Q: What does ML-r²SCAN+rVV10 give for Pm-3m NdHg(100) on I-42m Cu2HgGeS4(110)?
A: The dipole potential step across the interface is -2.17 eV.

Task: estimate the ML-r²SCAN+rVV10 result for a BaCu2O2 (100)/SiO2 (110) (I-42d) stack.
Answer: dipole potential step across the interface -3.47 eV

Q: What does ML-r²SCAN+rVV10 give for a BaO (100)/RbH (100) stack?
A: The dipole potential step across the interface is 0.31 eV.

Task: estimate the ML-r²SCAN+rVV10 result for a MgAl2O4 (100)/monoclinic Ga2O3 (100) stack.
Answer: dipole potential step across the interface 0.66 eV

Task: estimate the ML-r²SCAN+rVV10 result for Cmcm Nb2B3(010) on Fm-3m LiF(100), fit 2.
Answer: dipole potential step across the interface 2.08 eV

Q: What does ML-r²SCAN+rVV10 give for a CaCd2P2 (0001)/PbS (100) stack?
A: The dipole potential step across the interface is 0.15 eV.

Q: What does ML-r²SCAN+rVV10 give for an Ag2BaSnSe4 (100)/SnTe (100) stack, fit 2?
A: The dipole potential step across the interface is 0.33 eV.

Task: estimate the ML-r²SCAN+rVV10 result for Fdd2 Ag2O3(010) on P42/nmc ZrO2(100).
Answer: dipole potential step across the interface 0.69 eV

Task: estimate the ML-r²SCAN+rVV10 result for a BaAgP (10-12)/tetragonal HfO2 (001) stack.
Answer: dipole potential step across the interface -1.14 eV

Q: What does ML-r²SCAN+rVV10 give for a ZrSe3 (101)/orthorhombic BaTiO3 (100) stack, fit 3?
A: The dipole potential step across the interface is 0.64 eV.

Task: estimate the ML-r²SCAN+rVV10 result for a LaAsTe (100)/AlGa3N4 (010) [wurtzite (11-20)] stack.
Answer: dipole potential step across the interface -1.58 eV

Task: estimate the ML-r²SCAN+rVV10 result for a CdTe (100)/RbN3 (001) stack.
Answer: dipole potential step across the interface 0.57 eV

Q: What does ML-r²SCAN+rVV10 give for a Ge (100)/CaF2 (111) stack?
A: The dipole potential step across the interface is 0.95 eV.

Q: What does ML-r²SCAN+rVV10 give for R-3m MoB2(10-14) on I4/mmm Ca4P2O(001)?
A: The dipole potential step across the interface is 2.22 eV.

Task: estimate the ML-r²SCAN+rVV10 result for a Mo (110)/Ho2O2Se (01-11) stack.
Answer: dipole potential step across the interface 1.49 eV

Q: What does ML-r²SCAN+rVV10 give for a MgMoN2 (10-12)/AlGaAs2 (001) [zincblende (100)] stack?
A: The dipole potential step across the interface is 0.13 eV.

Task: estimate the ML-r²SCAN+rVV10 result for a Ti (0001)/TeO2 (100) stack.
Answer: dipole potential step across the interface 0.64 eV

Task: estimate the ML-r²SCAN+rVV10 result for a Se (10-10)/rhombohedral Al2O3 (01-12) stack.
Answer: dipole potential step across the interface -0.27 eV

Task: estimate the ML-r²SCAN+rVV10 result for a BaS (100)/Zn2PN3 (100) stack.
Answer: dipole potential step across the interface -1.21 eV

Task: estimate the ML-r²SCAN+rVV10 result for Fd-3m Si(110) on Pnma CaTiO3(100).
Answer: dipole potential step across the interface 1.26 eV

Task: estimate the ML-r²SCAN+rVV10 result for R-3m RbTmS2(0001) on R-3m CuFeO2(01-12).
Answer: dipole potential step across the interface -3.18 eV

Task: estimate the ML-r²SCAN+rVV10 result for a PtAs2 (100)/tetragonal ZrO2 (001) stack.
Answer: dipole potential step across the interface 0.46 eV

Task: estimate the ML-r²SCAN+rVV10 result for a BaF2 (111)/BaNb2O6 (010) stack.
Answer: dipole potential step across the interface -0.88 eV

Task: estimate the ML-r²SCAN+rVV10 result for P63/mmc Mg(10-10) on Pmmn CrTeBr(001).
Answer: dipole potential step across the interface -1.57 eV

Q: What does ML-r²SCAN+rVV10 give for C2/c Li3TaO4(001) on P4/nmm BaZrN2(001)?
A: The dipole potential step across the interface is 2.33 eV.

Task: estimate the ML-r²SCAN+rVV10 result for Fm-3m Pd(111) on I41/amd TiO2(112).
Answer: dipole potential step across the interface -0.26 eV

Task: estimate the ML-r²SCAN+rVV10 result for a PaN (100)/hexagonal CdS (10-10) stack, fit 2.
Answer: dipole potential step across the interface -1.89 eV

Task: estimate the ML-r²SCAN+rVV10 result for a Sc3InN (100)/CuInS2 (101) stack, fit 2.
Answer: dipole potential step across the interface -1.83 eV

Task: estimate the ML-r²SCAN+rVV10 result for a CaBr2 (010)/AgBSe2 (110) (I-42d) stack.
Answer: dipole potential step across the interface 0.48 eV

Q: What does ML-r²SCAN+rVV10 give for a V2AlC (0001)/NaBr (100) stack?
A: The dipole potential step across the interface is 2.70 eV.

Task: estimate the ML-r²SCAN+rVV10 result for a hexagonal MoS2 (0001)/Cs2P3 (111) stack.
Answer: dipole potential step across the interface 2.28 eV

Q: What does ML-r²SCAN+rVV10 give for a RbO (001)/B (11-20) stack?
A: The dipole potential step across the interface is -2.63 eV.